Neural-network predictions for real and hypothetical materials (not calculations).

With ML-r2SCAN+U and HSE06, we obtain for LuCrO3 (space group Pm-3m) an ε(0) of 52.9.
With ML-r2SCAN, we obtain for AlF3 (aluminum fluoride) (space group #165) an ε(0) of 4.69.
Calculations on As2MgO6 (space group #15) with ML-r2SCAN+U yield an ε(0) of 6.9.
Calculations on Ca2Cl3F13 (space group #2) with ML-PBE0 yield an ε(0) of 5.93.
Calculations on Ag3O4S (space group #164) with ML-r2SCAN+U yield an ε(0) of 10.8.
With ML-r2SCAN and r2SCAN+rVV10, we obtain for CsK3Na6Rb2Te6 (space group #26) an ε(0) of 8.1.
Calculations on C6H12N2O5 (space group #15) with ML-r2SCAN and r2SCAN+rVV10 yield an ε(0) of 4.08.
With ML-r2SCAN+U and PBEsol+U, we obtain for BiO3Zn (space group #15) an ε(0) of 26.8.